# Values estimated by a neural network (not first-principles results)

ML-r²SCAN predicts that Ga in Ir at 700 K has a grain boundary segregation free energy of -0.42 eV.